Compound, Theory, Remark, Work of separation [J/m²]
"ZnGa2O4(110) covered by Pt5Se4(001), lattice match 4", ML-r²SCAN+rVV10, this method failed a lab check, 0.85